{"compound": "cubic Sr3MnTcMo2O11", "space_group": "#206", "method": "ML-r²SCAN+U", "bulk modulus K [GPa]": 167}
{"compound": "β-Al1.25Ga0.75O3/β-Al1.25In0.5Ga0.25O3 on β-Al0.25Ga1.75O3(001)", "method": "an ML model of a dielectric-dependent hybrid+SOC", "remark": "this method failed a lab check", "valence band offset (β-Al1.25Ga0.75O3 relative to β-Al1.25In0.5Ga0.25O3) [eV]": -0.16}
{"compound": "Au(100)–SnSe monolayer interface", "method": "ML-r²SCAN+rVV10 with HSE06 band edges", "remark": "this method failed a lab check", "n-type SBH [eV]": 0.85}
{"compound": "Ag(111)–ZrSe2 monolayer interface", "method": "ML-r²SCAN+rVV10 with HSE06 band edges", "remark": "this method failed a lab check", "n-type SBH [eV]": 0.21}
{"compound": "a-Zr–In–Se–S (24 at.% Zr, 14 at.% In, 43 at.% Se and 19 at.% S)", "method": "ML-r²SCAN with HSE06's shift", "remark": "a learned potential made the glass; this method failed a lab check", "predicted optical band gap (Tauc) [eV]": 1.76}
{"compound": "TiAuIn2", "space_group": "P4/mmm", "system": "(101) surface", "method": "ML-r²SCAN", "E_surf [J m-2]": 1.05}
{"compound": "Mg4AuBi", "space_group": "Pmc21", "method": "ML-r²SCAN", "shear modulus [GPa]": 17.8}
{"compound": "trigonal Mn13BeFeI24", "space_group": "#147", "method": "ML-r²SCAN+U+rVV10", "formation enthalpy [eV per atom]": -0.71}
{"compound": "S2CaAs2", "space_group": "P4/mbm", "method": "ML-r²SCAN+rVV10", "bulk modulus K [GPa]": 45.1}
{"compound": "C36H24Cl4N2O8", "space_group": "P-1", "system": "C migration by the vacancy mechanism, charge: 2, path: the easiest", "method": "ML-HSE06 on a learned potential's paths", "migration energy barrier [eV]": 1.02}
{"compound": "triclinic Ba6Y2ScIn3Se15", "space_group": "#2", "method": "ML-HSE06", "formation enthalpy [eV per atom]": -1.82}
{"compound": "CsKCd2P2", "space_group": "P-3m1", "method": "ML-r²SCAN and r²SCAN+rVV10", "static ε_r": 14.0}
{"compound": "largely disordered Ba3Ir on amorphous Al2O3 with 2 O/nm² between them", "method": "ML-r²SCAN", "remark": "a learned potential made the glass", "work of adhesion W_ad for rigid separation [J m-2]": 2.48}
{"compound": "Zn3WO6", "space_group": "R3", "method": "ML-r²SCAN+rVV10, quasi-harmonic to first order", "average linear CTE at 300 K (r2SCAN) [×10⁻⁶ K⁻¹]": 9.6}
{"compound": "amorphous Ti76Si24 oxide", "method": "ML-r²SCAN+rVV10", "remark": "a learned potential made the glass", "formation energy relative to the pure elements [eV per atom]": -3.20}
{"compound": "MgGa2Se4", "space_group": "R-3m", "system": "Sb on Se's site, in the growth that favours it most", "method": "ML-r²SCAN+rVV10 with HSE06 band edges", "remark": "further charges may be stable", "E_form (E_F at midgap) [eV]": 1.08}
{"compound": "tetragonal Ti5PdPt4", "space_group": "#123", "method": "ML-r²SCAN", "predicted VBM–CBM gap [eV]": 0.00}
{"compound": "W3ReC4", "space_group": "Fmm2", "method": "ML-r²SCAN", "plasma frequency [eV]": 3.93}
{"compound": "monoclinic ZnFe2Pb2O6", "space_group": "#5", "method": "ML-r²SCAN+U", "predicted VBM–CBM gap [eV]": 2.65}
{"compound": "interface of In0.0625Al0.625Ga0.3125As with GaAs, (001) orientation, at the in-plane lattice constant of In0.3125Ga0.6875As", "method": "ML-HSE06+SOC", "remark": "this method failed a lab check", "conduction band offset (GaAs relative to In0.0625Al0.625Ga0.3125As) [eV]": -0.45}
{"compound": "tetragonal SrSiP2", "space_group": "#92", "method": "ML-r²SCAN", "hole effective mass [mₑ]": 1.20}
{"compound": "tetragonal LiLaOTe", "space_group": "#129", "system": "neutral point defect V_Te, in the tellurium-rich limit", "method": "ML-r²SCAN", "formation energy [eV]": 4.42}
{"compound": "amorphous Sb49Al45Ta6 oxide", "method": "ML-HSE06", "remark": "a learned potential made the glass", "predicted gap with tail states [eV]": 4.01}
{"compound": "interface of InxGa1−xAs (x = 0.5) with Zn0.375Mg0.625Se0.875Te0.125, (001) orientation, at the in-plane lattice constant of GaAs", "method": "ML-HSE06+SOC", "remark": "this method failed a lab check", "valence band offset (In0.5Ga0.5As relative to Zn0.375Mg0.625Se0.875Te0.125) [eV]": 1.17}